PtSrZn$_6$ (space group P4/mmm) | ML-r2SCAN | shear modulus 23.3 GPa
KO$_7$V$_3$ (space group C2/m) | ML-HSE06, on the structure from r2SCAN | electronic permittivity 4.31
H$_{23}$C$_{14}$N$_3$O$_6$ (space group Cm) | ML-r2SCAN (remark: without LO-TO splitting) | highest zone-center phonon 3397 cm⁻¹
Pb (001) on top of rock salt-structured KBr (001) | ML-r2SCAN+rVV10 (remark: this method failed a lab check) | work of separation 0.22 J/m²
GaRu$_2$Sc$_4$Zn (space group P1) | ML-r2SCAN | predicted band gap 0.00 eV
CdSSe$_4$Zn$_4$ (space group Imm2), $\mathrm{Vac_{Zn}}$ defect, under the most favorable growth conditions for the defect | ML-r2SCAN with HSE06 band edges (remark: further charges may be stable) | formation energy with Fermi level in mid gap 1.28 eV
Ca (111) on top of rutile-structured ZnF$_2$ (110) | ML-r2SCAN+rVV10 (remark: this method failed a lab check) | work of separation 2.30 J/m²
amorphous In74W16Fe10 oxide | ML-r2SCAN+rVV10 (remark: a learned potential made the glass) | Young's modulus 94 GPa
amorphous As26Ge15S59 | ML-r2SCAN+D3 (remark: a learned potential made the glass) | predicted gap without tail states 2.22 eV
Cs2Pd9Ni4Ir2Te30 (space group P-31m), (0001) surface | ML-r2SCAN | adsorption energy of OH by r2SCAN 0.42 eV
a-SiO$_2$/a-HfO$_2$ heterostructure with a ternary oxide interlayer of 75 cation% La and 25 cation% Nd | ML-r2SCAN (remark: a learned potential made the glass; this method failed a lab check; the HfO2 is largely crystalline) | threshold shift -0.631 V
AuPb$_3$–InAlP$_2$ (001) interface | ML-r2SCAN with HSE06 band edges (remark: this method failed a lab check) | electron barrier 1.38 eV
Cu$_3$In$_4$Mo$_8$NaO$_{32}$ (0 1 3) surface (space group P$\bar{1}$) | ML-r2SCAN | ionization energy 5.61 eV
MoO$_7$Te$_2$ (space group P$\bar{1}$), $\mathrm{As_{i}}$ defect | an ML model of the study of a defect (r2SCAN+rVV10, against HSE06's band edges) (remark: further charges may be stable) | defect's formation energy in mid-gap, under the growth that favours it 1.48 eV
As$_5$Rh$_5$S$_2$Se$_3$ (0 0 1) surface (space group I4$_1$/a) | ML-r2SCAN+rVV10 | ionization energy 5.43 eV
GeAsSe (001)/TaIr$_3$ (110) | ML-r2SCAN+rVV10 (remark: this method failed a lab check) | work of separation 2.71 J/m²
Hf$_4$LaO$_{12}$Sr$_2$Tl (space group Cc) | ML-evGW0 | predicted band gap 5.22 eV
amorphous Ge–Si–S (34 at.% Ge, 20 at.% Si and 46 at.% S) | ML-r2SCAN+rVV10 (remark: a learned potential made the glass) | formation energy -0.29 eV/atom
ScAs on Si(001) | ML-r2SCAN with HSE06 band edges (remark: this method failed a lab check) | electron barrier 0.25 eV
Ca$_2$GeNb$_2$Si (space group P4mm) | ML-r2SCAN | shear modulus 38.2 GPa
AuGdIn$_2$IrPt$_2$ (space group Amm2) | ML-r2SCAN | shear modulus 44.8 GPa
amorphous YZrTaO$_x$ (Y:Zr:Ta = 43:41:16) | ML-r2SCAN (remark: a learned potential made the glass) | static dielectric constant 21.4
TiSi$_2$ (010) [Fddd]/WS$_2$ (0001) | ML-r2SCAN+rVV10 (remark: this method failed a lab check) | work of separation 0.45 J/m²
Co$_2$Ge$_3$S$_3$ (space group R$\bar{3}$), temperature: 300 K | ML-r2SCAN+rVV10 | isotopically pure lattice thermal conductivity 14.6 W/(m K)